ML estimates for known or invented materials.

Sb7H8ZrBr3Te in P21/c | ML-HSE06 | estimated E_gap: 1.3 eV
MnCl2 in P2/m | ML-r²SCAN+U+rVV10 and HSE06 | high-frequency relative permittivity: 3.2
BaTi0.75Zr0.25O3/SrHf0.25Zr0.75O3 heterojunction, coherently strained to (001)-oriented BaTiO3 | an ML model of a dielectric-dependent hybrid with spin–orbit coupling (remark: this method failed a lab check) | VBO (BaZr0.25Ti0.75O3 relative to SrZr0.75Hf0.25O3): 0.6 eV
Sc2V4O9 in P2/c, (001) surface plane, from the bulk band edges | ML-r²SCAN+U | valence band maximum below the vacuum level: 4.3 eV
glassy Zn36.5Mg13.5O50 | ML-r²SCAN+rVV10 (remark: a learned potential made the glass) | mass per unit volume: 4.8 g/cm^3
BiTaO4 in P-1 | ML-r2SCAN | static dielectric constant κ: 53
CdBe2Ge3N6 in Cm | ML-r2SCAN | r2SCAN electronic dielectric constant: 5.4
BaSr3ZrAs4 in Fdd2 | ML-r²SCAN+rVV10, quasi-harmonic to first order | αV/3 at room temperature (r2SCAN): 12 10⁻⁶/K